# Output of a DFT surrogate (not first-principles results)

With ML-r2SCAN+rVV10, we obtain for amorphous zinc germanium oxide (Zn0.63Ge0.37O1.37) (remark: a learned potential made the glass) a formation energy of -1.66 eV/atom. Calculations on amorphous Ca40Te33Nb20N7 oxide with ML-r2SCAN+rVV10 (remark: a learned potential made the glass) yield a formation energy of -2.37 eV/atom. With ML-DD-RSH-CAM, we obtain for F on O's site in Sr2O(CN2) (space group R-3m) (remark: further charges may be stable) a transition level above valence band (+1/0) of 5.58 eV. With ML-r2SCAN+rVV10, we obtain for single-layer PtTe2 in contact with Rh(111) a unrelaxed work of separation of 2.02 J/m². With ML-r2SCAN+rVV10, we obtain for monoclinic Ga4GeO8(20-1) with a monoclinic Ni3Sn4(001) overlayer (remark: this method failed a lab check) a work of separation of 0.64 J/m². Calculations on In2AgGe3Pd5Pt10 (space group P2) with ML-DFT-r2SCAN yield a resistivity at 300 K of 21.5 μΩ cm. With ML-DFT-HSE06, we obtain for Ta2In2O5 (space group No. 44) a predicted band gap of 0.00 eV. With ML-r2SCAN+rVV10 with HSE06 band edges, we obtain for cubic SrO(100) contacted by cubic TiC(100) (remark: this method failed a lab check) an electron barrier of 2.39 eV. With ML-DFT-r2SCAN, we obtain for Ga5Ru6Ta (space group No. 65) a plasma frequency of 4.51 eV. With ML-r2SCAN+rVV10 with HSE06 band edges, we obtain for Sb on Te's site in Zn4TeSe3 (space group P-43m) (in the growth that favours it most) (remark: further charges may be stable) a formation energy with Fermi level in mid gap of 0.68 eV. Calculations on Mg2YSbO6 (space group No. 146) with ML-DFT-r2SCAN yield a predicted band gap of 4.29 eV. Calculations on Nb replacing Zr in ferroelectric orthorhombic ZrO2 with ML-DFT-HSE06 (remark: further charges may be stable) yield a transition level above valence band (0/-1) of 4.27 eV. Calculations on the (001) surface of Ga4P3N (space group Amm2) with ML-DFT-r2SCAN yield a surface energy of 0.83 J/m². Calculations on Pnma YF3(010) on P-3m1 MgCl2(0001) with ML-r2SCAN+rVV10 with HSE06 band edges yield a valence offset (film less substrate) of -1.81 eV. With ML-DFT-r2SCAN, we obtain for MoScZnS4 (space group No. 74) a hole mass of 1.53 m_e. With an ML model of a learned potential, we obtain for amorphous SiMgScON (24.7 at.% Si, 9.3 at.% Mg, 4.6 at.% Sc, 52.8 at.% O and 8.6 at.% N) a density of 2.69 g/cm³. With ML-r2SCAN with HSE06 band edges, we obtain for interstitial Ti in RuTiO4 (space group Pbcn) (remark: further charges may be stable) a transition level above valence band (+1/0) of 1.70 eV. Calculations on amorphous ITZO (Sn:Zn:In = 40:33:27) with ML-r2SCAN+rVV10 (remark: a learned potential made the glass) yield a Young's modulus of 114 GPa. With ML-r2SCAN+rVV10, we obtain for two-layer InTeBr (remark: this method failed a lab check) a work of separation of 0.203 J/m². Calculations on HfF4 (space group I4/mmm) with ML-DFT-r2SCAN yield a formation energy of -3.90 eV per atom. With ML-DFT-HSE06, we obtain for amorphous Ga-As-P-Se-Si (25 at.% As, 25 at.% P, 12 at.% Se and 7 at.% Si, balance Ga) (remark: a learned potential made the glass) a predicted gap without tail states of 2.27 eV. With ML-DFT-r2SCAN, we obtain for the interface between NiBa and a-HfO2 (remark: a learned potential made the glass) a unrelaxed work of separation of 2.10 J/m². Calculations on the (014) face of Sc2Si2O7 (space group No. 11) (from the bulk band edges) with ML-DFT-HSE06 yield an ionization potential of 8.88 eV. With ML-r2SCAN+U, we obtain for TiGe2F8 (space group No. 15) (remark: without LO-TO splitting) a highest zone-center phonon frequency of 659 cm⁻¹. Calculations on RhAg3K3FrS16 (space group No. 13) with ML-DFT-r2SCAN yield a hole mass of 2.93 m_e. Calculations on BaRa2Y2Cu2PtO10 (space group Cm) with ML-r2SCAN+U yield a formation energy of -2.44 eV per atom. With ML-DFT-r2SCAN, we obtain for the interface between Pt3Hf and a-SiO2 (remark: a learned potential made the glass) a unrelaxed work of separation of 0.71 J/m². Calculations on AgOsCa2O6 (space group No. 11) with ML-r2SCAN+U yield a predicted band gap of 0.05 eV. Calculations on trigonal CaO2H2(0001) grown on cubic HfO2(110) with ML-r2SCAN+rVV10 with HSE06 band edges yield a valence offset (film less substrate) of -1.71 eV. With ML-DFT-HSE06, we obtain for antisite Ag on the Sb sublattice in In3AgSb2Te2 (space group No. 115) (remark: further charges may be stable) a transition level above valence band (+1/0) of 0.03 eV. Calculations on CuZn(110) on a thortveitite-structured Y2Si2O7(110) substrate with ML-r2SCAN+rVV10 (remark: this method failed a lab check) yield a work of separation of 0.80 J/m². With ML-r2SCAN+rVV10, we obtain for Ba8Bi2P3Pt (space group P-1) a mean electron effective mass of 1.01 electron masses.